Estimates, from a fitted model

Columns: ML-estimated band gap [eV]; ML-estimated heat of formation [eV per atom]; ML-estimated volume per atom [Å³ per atom]; ML-estimated heat conductivity [W/(m K)]
K₀.₉Rb₀.₁Ta₃Bi₄O₁₂ is 3.27, -2.2, 14.36, 1.3
Tb₂Se₃ is 1.77, -2.1, 24.7, 1.4
IrSbYbO₄Cl is 1.97, -1.9, 15.00, 3.5
Ge₁.₅Ga₀.₅S₃ is 2.48, -0.55, 22.9, 1.8
Li₆MgSe₄ is 3.71, -1.4, 19.32, 3.6
LaYbS₂O (P4/nmm) is 2.08, -2.9, 20.3, 1.9
ZnS0.94Te0.06 is 3.34, -1.0, 20.3, 9
Na₃WBrO₄ is 4.80, -2.2, 17.62, 1.5